Formula & Symmetry & Theory & Result \\
\hline
Cd5Te4Se & R3m & ML-r2SCAN+rVV10 and r2SCAN & total IR intensity 1344 km/mol \\
Ge3In2Bi4 & Pnnm, no. 58 & ML-r2SCAN+rVV10 & estimated E_g (with SOC) 0.00 eV \\
RuIn2SbO8 & Cmmm, no. 65 & ML-r²SCAN & binding energy of the electron polaron 156 meV \\
Pt8AlSnGe6 & Pm, no. 6 & ML-r²SCAN & interband contribution to ε_2 at 1 eV 24.2 \\